Approximate values from a learned model

ML-r2SCAN run on W3Ir on top of a-HfO2 (remark: a learned potential made the glass) finished: unrelaxed work of separation = 3.0 J/m²
ML-HSE06 + spin-orbit coupling run on In0.75Al0.25As0.3125P0.125Sb0.5625/Hg0.3125Mg0.6875S0.0625Se0.125Te0.8125 heterojunction on a (001) Al0.9375Ga0.0625Sb substrate (remark: this method failed a lab check) finished: electron barrier from the first layer into the second = 0.3 eV
ML-r2SCAN run on Nb2Pd3Se8 (space group Pbam), T = 300 K finished: isotopically pure lattice thermal conductivity = 8 W/(m K)
ML-r2SCAN+rVV10 run on BaLi2SiS4 (space group I222), (001) facet finished: surface energy = 0.6 J/m²